CoSnF7 (space group P21) by ML-r²SCAN+U => shear modulus 35.2 GPa
Hf4Ni3Pd (space group Pmm2) by ML-r²SCAN => shear modulus 39.4 GPa
PtCrSi4 (space group C2/m) by ML-r²SCAN => shear modulus 102 GPa
rhombohedral AlBa6B3O12 (space group R32) by ML-r²SCAN+U => shear modulus 35.6 GPa